Properties predicted by machine learning (not calculations)

We ran ML-HSE06 on HfP4S12 in #88 and found that its optical dielectric constant is 4.93.
When KGaTe2 in C2/c is calculated with ML-r2SCAN, the electronic part of the relative permittivity at the r²SCAN level is 5.81.
When Ta2AgKO6 in #155 is calculated with ML-HSE06, the optical dielectric constant is 4.82.
When PdRb2Te2 in #71 is calculated with ML-r2SCAN, the electronic part of the relative permittivity at the r²SCAN level is 6.68.
When CoCO4·H2O in #15 is calculated with ML-r2SCAN+U and HSE06, the optical dielectric constant is 3.05.
When MgSnO3 in I4/mcm is calculated with ML-HSE06, on the structure from r2SCAN, the high-frequency dielectric constant (HSE06) is 3.67.
We ran ML-HSE06 on Li14Ti3MnPd2O17 in C2 and found that its optical dielectric constant is 4.47.
When YI3 in C2/m is calculated with ML-HSE06, the optical dielectric constant is 3.95.
We ran ML-HSE06 on strontium molybdate (SrMoO4) in #12 and found that its optical dielectric constant is 2.74.
When Hg4In2Tl2Sr2P2S13 in #121 is calculated with ML-r2SCANh, the optical dielectric constant is 6.07.
When Zn5As2S10 in #5 is calculated with ML-r2SCAN and r2SCAN+rVV10, the optical dielectric constant is 5.83.
When Ga4GeP2Te in #82 is calculated with ML-r2SCAN, the electronic part of the relative permittivity at the r²SCAN level is 11.8.